Machine-learning estimates, not calculations

- B2 HoRh (110) on tetragonal W₅Si₃ (110): estimated r²SCAN+rVV10 work per unit area to separate the interface into two free surfaces 3.63 J/m²
- trigonal HfTe₂ (0001) on hexagonal PtSn (101̄0): estimated r²SCAN+rVV10 work per unit area to separate the interface into two free surfaces 0.47 J/m²
- F-43m InSb(100) on Fm-3m LiH(100): estimated r²SCAN+rVV10 work per unit area to separate the interface into two free surfaces 0.39 J/m²
- β-Mo₂N (100) on cubic LuMg (100): estimated r²SCAN+rVV10 work per unit area to separate the interface into two free surfaces 3.04 J/m²
- Ibam V6Si5(010) on Pm-3m AuZn(100): estimated r²SCAN+rVV10 work per unit area to separate the interface into two free surfaces 3.06 J/m²
- trigonal Ti₃O (101̄0) on tetragonal RbAlF₄ (100): estimated r²SCAN+rVV10 (remark: this method failed a lab check: work of separation) work per unit area to separate the interface into two free surfaces 0.93 J/m²
- Ibam Ti6Ge5(010) on P6/mmm YCu5(10-10): estimated r²SCAN+rVV10 work per unit area to separate the interface into two free surfaces 2.72 J/m²
- CrB-type NiB (111) on hexagonal LaCu₂ (0001): estimated r²SCAN+rVV10 work per unit area to separate the interface into two free surfaces 2.86 J/m²
- rhombohedral RbLaO₂ (101̄4) on cubic BN (110): estimated r²SCAN+rVV10 work per unit area to separate the interface into two free surfaces 0.73 J/m²
- Fm-3m Ag(110) on Fm-3m LiI(111): estimated r²SCAN+rVV10 (remark: this method failed a lab check: work of separation) work per unit area to separate the interface into two free surfaces 0.6 J/m²
- monoclinic ZrTe₃ (001) on cubic Fe (110): estimated r²SCAN+rVV10 work per unit area to separate the interface into two free surfaces 1.53 J/m²
- Pnma IrSi(011) on P-3m1 PtTe2(0001): estimated r²SCAN+rVV10 work per unit area to separate the interface into two free surfaces 1.02 J/m²
- orthorhombic LaFeO₃ (100) on orthorhombic LaCrO₃ (100): estimated r²SCAN+rVV10 work per unit area to separate the interface into two free surfaces 3.02 J/m²
- orthorhombic Ni₃B (011) on rhombohedral GeTe (112̄0): estimated r²SCAN+rVV10 (remark: this method failed a lab check: work of separation) work per unit area to separate the interface into two free surfaces 2.75 J/m²
- face-centered cubic Ag (100) on trigonal Nd₂O₂Se (0001): estimated r²SCAN+rVV10 (remark: this method failed a lab check: work of separation) work per unit area to separate the interface into two free surfaces 0.84 J/m²
- cubic AuZn (100) on rhombohedral CdCN₂ (112̄0): estimated r²SCAN+rVV10 (remark: this method failed a lab check: work of separation) work per unit area to separate the interface into two free surfaces 1.34 J/m²
- F-43m AlP(110) on Pm-3m Sr3BiN(110): estimated r²SCAN+rVV10 work per unit area to separate the interface into two free surfaces 0.88 J/m²
- orthorhombic TiSi (001) on tetragonal Ni₂B (110): estimated r²SCAN+rVV10 work per unit area to separate the interface into two free surfaces 3.7 J/m²
- I4/mcm TiSb2(112) on Fm-3m PrH2(110): estimated r²SCAN+rVV10 work per unit area to separate the interface into two free surfaces 1.7 J/m²
- tetragonal ZnCN₂ (100) on α-Mg₃Sb₂ (101̄1): estimated r²SCAN+rVV10 work per unit area to separate the interface into two free surfaces 0.55 J/m²
- orthorhombic ZrSi (001) on fluorite-type PrH₂ (111): estimated r²SCAN+rVV10 work per unit area to separate the interface into two free surfaces 1.67 J/m²
- R-3m RbSmSe2(10-11) on P63/mmc LaSeF(10-10): estimated r²SCAN+rVV10 work per unit area to separate the interface into two free surfaces 0.6 J/m²
- Cd (0001) bonded to WC-terminated ζ-Fe2N-structured W₂C (110): estimated r²SCAN+rVV10 (remark: this method has passed no lab check, and failed one on pairs that react) reversible work per unit area to separate the interface into two free surfaces 2.05 J/m²
- orthorhombic TiSi (110) on hexagonal LaGa₂ (101̄2): estimated r²SCAN+rVV10 work per unit area to separate the interface into two free surfaces 2.11 J/m²
- tetragonal CoSn₂ (110) on C15 LuIr₂ (111): estimated r²SCAN+rVV10 work per unit area to separate the interface into two free surfaces 3.3 J/m²
- cubic V₃Sb (100) on orthorhombic ZrGe₂ (010): estimated r²SCAN+rVV10 work per unit area to separate the interface into two free surfaces 3.32 J/m²
- Pm-3m MgAu(110) on P6/mmm FeSn(10-10): estimated r²SCAN+rVV10 work per unit area to separate the interface into two free surfaces 1.76 J/m²
- P63/mmc InSe(0001) on I4/mmm Bi2O2Te(101): estimated r²SCAN+rVV10 work per unit area to separate the interface into two free surfaces 0.3 J/m²
- Pnnm CuSe2(010) on Pm-3m VRh3(100): estimated r²SCAN+rVV10 work per unit area to separate the interface into two free surfaces 3.56 J/m²
- cubic TbHg (110) on tetragonal Cu₂HgSiTe₄ (110): estimated r²SCAN+rVV10 (remark: this method failed a lab check: work of separation) work per unit area to separate the interface into two free surfaces 1.77 J/m²
- Fm-3m Co2MnGa(110) on R-3m KYS2(10-14): estimated r²SCAN+rVV10 (remark: this method failed a lab check: work of separation) work per unit area to separate the interface into two free surfaces 1.11 J/m²
- P63/mmc Sr(10-10) on P2/c GdTaO4(11-1): estimated r²SCAN+rVV10 (remark: this method failed a lab check: work of separation) work per unit area to separate the interface into two free surfaces 1.14 J/m²